# Estimates from a network trained on simulations for known or invented materials (not first-principles results)

Crystal	Space group	Theory	Electron-phonon resistivity at 300 K [micro-ohm cm]
CaNb<sub>7</sub>O<sub>9</sub>	R-3, no. 148	ML-r2SCAN	99